# Output of a DFT surrogate (not first-principles results)

[ML-HSE06] Ca3LaBiS6 (R-3c): estimated bandgap = 2.75 eV
[ML-r2SCAN+rVV10] Rb3Li3Tl2Ge3S10 (C2/m): me* = 1.19 m₀
[ML-HSE06 + SOC] ZnTe/In0.375Al0.625P0.25Sb0.75 heterostructure grown on MgSe0.3125Te0.6875(001) (remark: this method failed a lab check): conduction band offset (In0.375Al0.625P0.25Sb0.75 relative to ZnTe) = -0.27 eV
[ML-r2SCAN+rVV10 with HSE06 band edges] film of cubic YSe(100) on tetragonal HgCdTe2(001) [zincblende (100)] (remark: this method failed a lab check): electron injection barrier = -0.46 eV
[ML-r2SCAN+rVV10] MgCdSb4 (C2221), at 300 K: kL (no isotope scattering) = 1.51 W/mK
[ML-r2SCAN+rVV10 with HSE06 band edges] film of orthorhombic Ir3Si4(100) on orthorhombic Sb2S3(100) (remark: this method failed a lab check): electron injection barrier = 0.71 eV
[ML-r2SCAN] amorphous Si71Mg23Ti6 oxynitride with 10% N (remark: a learned potential made the glass): estimated electronic gap counting tail states = 2.73 eV
[ML-r2SCAN] AgIrF6 (I-4m2): total (electronic + ionic) dielectric constant = 6.20
[ML-r2SCAN+rVV10 with HSE06 band edges] film of L10 MnPt(001) on cubic GaP(100), fit 2 (remark: this method failed a lab check): electron injection barrier = 1.58 eV
[ML-r2SCAN] LiNbRhIn (F-43m): total (electronic + ionic) dielectric constant = 41.4
[ML-r2SCAN+rVV10 with HSE06 band edges] cubic PbSe(111) on a cubic CeO2(111) substrate: valence band offset (PbSe relative to CeO2) = 2.79 eV
[ML-r2SCAN+rVV10] LuAlS3 (Ama2): me* = 0.71 m₀